monolayer WSSe (Se side down) supported on TaC(100) was studied in ML-r2SCAN+rVV10, where its W_ad (unrelaxed) equals 0.5 J/m2. Within ML-r2SCAN+rVV10, monolayer α-In2Se3 (tetrahedral In down) supported on Al(111) is found to have a W_ad (unrelaxed) of 0.3 J/m2. monolayer MoTe2 supported on PdBi2 was studied in ML-r2SCAN+rVV10, where its W_ad (unrelaxed) equals 0.3 J/m2. Within ML-r2SCAN+rVV10, monolayer MoS2 on Pd(100) is found to have a W_ad (unrelaxed) of 1.7 J/m2. monolayer PtS2 supported on Ag(100) was studied in ML-r2SCAN+rVV10, where its W_ad (unrelaxed) equals 0.9 J/m2. monolayer ZrS3 supported on Ni(111) was studied in ML-r2SCAN+rVV10, where its W_ad (unrelaxed) equals 2.5 J/m2. Within ML-r2SCAN+rVV10, monolayer WS2 supported on Ti3C2Cl2 is found to have a W_ad (unrelaxed) of 0.3 J/m2. Within ML-r2SCAN+rVV10, monolayer PdSe2 supported on Ni(111) is found to have a W_ad (unrelaxed) of 2.6 J/m2.